Every entry in this file is a machine-learned estimate of what the listed functional would return, not a calculated or measured result. Some random noise has been added.

The defect-pair binding energy that estimated HSE06 assigns to a pair of adjacent defects in SiC (F-43m) comprising an extra Cl atom between lattice sites and one Ru atom in an interstitial position (remark: all defects neutral) is 2.2 eV.
In estimated HSE06, the binding energy associated with one Sc atom in place of a host Ge atom in the first coordination shell of a single Pd atom replacing Ge in SiGe (F-43m) (remark: all defects neutral) is 0.9 eV.
In the case of Mo(110) in contact with rock salt-type TiN(110) across an interface containing 7.3 atoms/nm² of B (remark: not checked against measurements), the relaxed interfacial work of separation from estimated r2SCAN is about 3.47 J/m2.
System: a pair of adjacent defects in Si (Fd-3m) comprising the Fe interstitial and Li at a site normally held by Si; functional: estimated HSE06; binding energy (separated minus paired, all defects neutral): 2.5 eV.
